At the ML-r2SCAN+D3 level, melt-quenched amorphous Ge35As35Te24Se6 (remark: a learned potential made the glass) shows a predicted E_g (without band tails) of 1.1 eV.
According to ML-r2SCAN+rVV10, melt-quenched amorphous SnO2-Al2O3-GeO2 (molar ratio 69.6:10.5:19.9) (remark: a learned potential made the glass) has a density of 5.7 g/cm³.
At the ML-r2SCAN level, InTiHf (space group P-62m) shows a Drude plasma energy ħΩ_p of 1.9 eV.
According to ML-r2SCAN, NaGaTi2O6 (space group R3) (remark: without LO-TO splitting) has a highest-frequency Γ mode without LO–TO splitting of 752 cm⁻¹.